Surrogate-model predictions

| compound | symmetry | system | theory | remark | result |
|---|---|---|---|---|---|
| GaSb | - | vacancy-assisted Zr on Ga sites (with V_Ga) with charge +2, zinc-blende | ML-r2SCAN | - | hopping barrier for long-range diffusion 1.86 eV |
| SiGe, ordered as zinc blende (the real alloy is random) | - | I interstitial with charge +1 | estimated r2SCAN | - | migration energy 1.8 eV |
| bulk hexagonal BN | - | Al replacing a B atom paired with La substituting for B | ML-predicted HSE06 | - | Fermi-level-dependent binding energy at mid-gap 0.44 eV |
| monoclinic Ga2O3 | - | S_O-Se_O pair | ML-estimated HSE06 | shallow levels aren't counted | ε(+2/0) referenced to the valence band edge 1.92 eV |
| diamond (C) | - | Ga at a site normally held by C immediately neighbouring Zn at a site normally held by C | surrogate HSE06 | shallow levels aren't counted | energy of the +2/+1 transition above the valence band top 0.16 eV |
| germanium | - | 0 state of Mn interstitial | ML-predicted r2SCAN | - | hopping barrier for long-range diffusion 0.32 eV |
| hexagonal La2O3 | - | N_i defect as a nearest neighbour of Mg occupying one La site | ML-estimated HSE06 | - | binding energy (positive if they attract) (Mg_La(-1) + N_i(+5) → Mg_La–N_i(+4)) 2.11 eV |
| orthorhombic Si2N2O | - | complex of a Mg_Si substitution and substitutional Zn on the Si sublattice | ML-HSE06 | - | binding energy (positive if they attract) (Fermi level at the valence band's top) 0.98 eV |
| α-quartz SiO2 | - | Y interstitial in the +3 charge state | ML-HSE06 | - | migration barrier 0.52 eV |
| SnO2 | - | Pd_int [+1], rutile | surrogate r2SCAN | - | rate-limiting migration barrier 0.33 eV |
| α-Al2O3 | R-3c | S on the O sublattice in the first coordination shell of Ca at a site normally held by Al | ML-HSE06 | shallow levels aren't counted | +1/0 thermodynamic level (from VBM) 2.27 eV |
| α-GaN | - | interstitial Cl next to interstitial Mn | ML-HSE06 | - | binding energy of the complex formed via Cl_i(+1) + Mn_i(+3) → Cl_i–Mn_i(+4) -0.95 eV |
| bulk 2H-MoS2 | - | tin at a molybdenum site paired with tellurium at a sulfur site | ML-estimated HSE06 | - | pair binding energy at total charge -1 0.09 eV |
| InGaZnO4 | P2/m | Ca on Ga's site next to interstitial Cr, an ordered alloy | ML-HSE06 | shallow levels aren't counted | +2/+1 thermodynamic level (from VBM) 1.68 eV |
| 3C-SiC | - | Co(Si) diffusing via V(Si), q = 0 | ML-predicted HSE06 | - | migration barrier 4.62 eV |
| rutile GeO2 | P42/mnm | Li_Ge-V_Ge pair | ML-predicted HSE06 | shallow levels aren't counted | thermodynamic charge transition level (-1/-2) from the valence band 1.87 eV |
| monoclinic ZrO2 | - | interstitial Cr and Cl substituting for O on neighbouring sites | surrogate HSE06 | - | reaction energy gain for Cl_O(+1) + Cr_i(+1) → Cl_O–Cr_i(+2) -0.06 eV |
| wurtzite AlN | - | Mg_Al-Nb_Al pair | surrogate HSE06 | - | charge-conserving binding energy for Mg_Al(-1) + Nb_Al(0) → Mg_Al–Nb_Al(-1) 0.11 eV |
| bixbyite Y2O3 | - | Zn on the Y sublattice immediately neighbouring substitutional Zr on the Y site | surrogate HSE06 | - | reaction energy gain for Zn_Y(-1) + Zr_Y(+1) → Zn_Y–Zr_Y(0) 0.49 eV |
| zinc-blende ZnS | - | Ag on Zn's site next to P on S's site | ML-predicted HSE06 | shallow levels aren't counted | energy of the +2/+1 transition above the valence band top 0.05 eV |
| baddeleyite-type HfO2 | - | Ni_i interstitial beside F on the O site | ML-estimated HSE06 | - | Fermi-level-dependent binding energy at mid-gap -0.18 eV |
| bixbyite In2O3 | - | Lu_In substitutional defect paired with the S-on-O substitution at nearest-neighbour distance | surrogate HSE06 | - | fixed-charge binding energy (q = 0) -0.22 eV |
| 2H-WS2 | - | Mg_W substitution next to selenium in place of one sulfur atom | ML-HSE06 | shallow levels aren't counted | 0/-1 charge-state transition energy above the VBM 0.39 eV |
| β-Si3N4 | - | first-neighbour pair formed by substitutional P on the Si site and the S-on-N substitution | ML-predicted HSE06 | shallow levels aren't counted | ε(0/-2) referenced to the valence band edge 4.48 eV |
| tetragonal SrTiO3 | I4/mcm | first-neighbour pair formed by one C atom in place of a host O atom and Mo on the Ti sublattice | ML-HSE06 | shallow levels aren't counted | transition level above valence band (+2/0) 2.55 eV |
| zinc-blende GaAs | F-43m | complex of oxygen substituting for arsenic and a N_i interstitial | ML-HSE06 | - | binding energy with pair and constituents neutral 2.08 eV |
| c-Si | - | Pt occupying one Si site as a nearest neighbour of interstitial Cu | surrogate HSE06 | shallow levels aren't counted | E(0/-1) − E_VBM 0.84 eV |
| ZnTe | - | Cr on interstitial sites [+1], zinc-blende | estimated HSE06 | - | activation energy for migration 0.58 eV |
| anatase TiO2 | - | Be in place of one Ti atom next to a missing O atom | ML-predicted HSE06 | - | charge-neutral pair binding energy 5.86 eV |
| zircon (ZrSiO4) | - | La at a site normally held by Zr in the first coordination shell of a single Cu interstitial | ML-predicted HSE06 | - | fixed-charge binding energy (q = -2) 0.02 eV |
| zinc-blende InP | - | complex of a single Zn atom replacing In and Ti on the In sublattice at nearest-neighbour separation | estimated HSE06 | - | binding energy (positive if they attract) (between neutral defects) 1.33 eV |
| ZnO | - | diffusing Mn interstitials carrying total charge +1, wurtzite | surrogate r2SCAN | - | long-range migration barrier 0.75 eV |